compound & space group & case & method & remark & result \\
\hline
KScS2 & R-3m, rhombohedral & O_S defect & ML-r2SCAN+rVV10 with HSE06 band edges & further charges may be stable & charge-state transition level (+/0) referenced to the VBM 0.01 eV \\
tetragonal MoO2 (100)/GeSe2 (010) (Ibam) & - & - & ML-r2SCAN+rVV10 with HSE06 band edges & this method failed a lab check & n-type barrier height 1.33 eV \\
ML SnSe contacted by Ag (100) & - & - & ML-r2SCAN+rVV10 with HSE06 band edges & this method failed a lab check & n-type barrier height 0.58 eV \\
K6TlF12 & P21/c, monoclinic & - & ML-DFT-r2SCAN & - & m_e* 18.0 mₑ \\
Cu3Au (111) in contact with SiO2 (110) (rutile structure) & - & - & ML-r2SCAN+rVV10 with HSE06 band edges & - & n-type barrier height 3.37 eV \\
Ga0.75Al0.25P/AlP, strained to GaAs (001) & - & - & ML-HSE06 with spin–orbit coupling & this method failed a lab check & conduction band discontinuity ΔE_c (positive if higher in AlP) -0.30 eV \\
Ba2Tl3FeC3O12 & Pnma & - & ML-DFT-r2SCAN & - & formation enthalpy -1.84 eV atom⁻¹ \\
Na3TaPo2 (11-23) surface & P-6m2, hexagonal & - & ML-r2SCAN+rVV10 & - & vacuum work function 2.73 eV \\
Zr4ScTa9S9 & R3m & - & ML-DFT-r2SCAN & - & intrinsic resistivity at 300 K 87 micro-ohm cm \\
C10H17N3Se6 & P-1, triclinic & - & ML-r2SCAN+rVV10 & - & m_e* 2.54 mₑ \\
LiCd2GaS4 & Pmn21 & - & ML-r2SCAN+rVV10 & - & hole mass 1.20 mₑ \\
Zn(0001) on SrF2(111) (fluorite structure) & - & - & ML-r2SCAN+rVV10 with HSE06 band edges & - & n-type barrier height 3.39 eV \\
SnNb2O4 (111) surface & Pmma, orthorhombic & - & ML-DFT-r2SCAN & - & surface formation energy 0.83 J/m² \\
Ca3GaN3 & P21/c, monoclinic & Ca_i migration, ion charge: 2, path: the easiest & ML-HSE06 on a learned potential's paths & - & migration barrier E_m 0.58 eV \\
SrCa2AlN3 & P21/c, monoclinic & - & ML-DFT-r2SCAN & - & hole mass 3.12 mₑ \\
Sm3Mg2Zn & P-3m1, trigonal & - & ML-DFT-r2SCAN & - & shear modulus μ 25.5 GPa \\